Estimated by a model fitted to DFT

Crystal & Method & Remark & Result \\
\hline
Ni$_3$Si(111)/hexagonal Co(0001) & surrogate r2SCAN+rVV10 & - & work of separation (WoS) 4.84 J/m2 \\
RuAl$_2$(001)/SnS(100) & surrogate r2SCAN+rVV10 & - & work of separation (WoS) 1.07 J/m2 \\
C2/m HgCdO2(11-1) on P2/c ScNbO4(010) & surrogate r2SCAN+rVV10 & - & work of separation (WoS) 1.2 J/m2 \\
Pm-3m LiTl(111) on Fm-3m Pt(111) & surrogate r2SCAN+rVV10 & - & work of separation (WoS) 3.07 J/m2 \\
P-3m1 Ti2O(10-10) on Pmn21 AgCd2GaS4(010) & surrogate r2SCAN+rVV10 & this method failed a lab check: work of separation & work of separation (WoS) 2.74 J/m2 \\
LaSb(100)/Hf$_3$AlN(001) & surrogate r2SCAN+rVV10 & - & work of separation (WoS) 1.67 J/m2 \\
FeB(210)/HoHg(110) & surrogate r2SCAN+rVV10 & - & work of separation (WoS) 2.67 J/m2 \\
P63/mmc Na3Sb(0001) on F-43m CdTe(110) & surrogate r2SCAN+rVV10 & - & work of separation (WoS) 0.5 J/m2 \\
interface between CuZn(110) and MgB-terminated MgB$_2$(10$\bar{1}$4) (aluminium diboride structure) & surrogate r2SCAN+rVV10 & this method has passed no lab check, and failed one on pairs that react & interfacial cleavage energy 2.25 J/m2 \\
LiTl(110)/MgS(100) & surrogate r2SCAN+rVV10 & this method failed a lab check: work of separation & work of separation (WoS) 0.51 J/m2 \\
Ba$_2$HfS$_4$(110)/RbNdO$_2$(10$\bar{1}$4) & surrogate r2SCAN+rVV10 & - & work of separation (WoS) 0.72 J/m2 \\
TiO$_2$(101) [I4$_1$/amd]/Ge$_2$ON$_2$(110) & surrogate r2SCAN+rVV10 & - & work of separation (WoS) 1.58 J/m2 \\
NbTe$_4$(100)/Zr$_2$Si(001) & surrogate r2SCAN+rVV10 & - & work of separation (WoS) 2.93 J/m2 \\
YbHg(110)/Po(100) & surrogate r2SCAN+rVV10 & - & work of separation (WoS) 1.53 J/m2 \\
HoTl(100)/Pd$_2$Si(11$\bar{2}$1) & surrogate r2SCAN+rVV10 & - & work of separation (WoS) 3.18 J/m2 \\
SrPd$_5$(11$\bar{2}$1)/Te$_3$SeO$_8$(001) & surrogate r2SCAN+rVV10 & this method failed a lab check: work of separation & work of separation (WoS) 0.88 J/m2 \\
TiAl(001)/IrGe(011) & surrogate r2SCAN+rVV10 & - & work of separation (WoS) 4.2 J/m2 \\
P6/mmm YCo5(11-21) on F-43m SiC(110) & surrogate r2SCAN+rVV10 & this method failed a lab check: work of separation & work of separation (WoS) 3.65 J/m2 \\
HfIr$_3$(111)/LaBi(100) & surrogate r2SCAN+rVV10 & - & work of separation (WoS) 2.52 J/m2 \\
P63/mmc VP(10-10) on Pm-3m BaZrO3(110) & surrogate r2SCAN+rVV10 & this method failed a lab check: work of separation & work of separation (WoS) 1.55 J/m2 \\
YCo$_5$(10$\bar{1}$0)/HfRu(110) & surrogate r2SCAN+rVV10 & - & work of separation (WoS) 4.33 J/m2 \\
Pd$_2$B(101)/MgGeP$_2$(100) & surrogate r2SCAN+rVV10 & this method failed a lab check: work of separation & work of separation (WoS) 1.97 J/m2 \\
Ag(111)/TlSbTe$_2$(0001) & surrogate r2SCAN+rVV10 & this method failed a lab check: work of separation & work of separation (WoS) 0.6 J/m2 \\
TiTc(100)/RbHoS$_2$(10$\bar{1}$1) & surrogate r2SCAN+rVV10 & this method failed a lab check: work of separation & work of separation (WoS) 1.43 J/m2 \\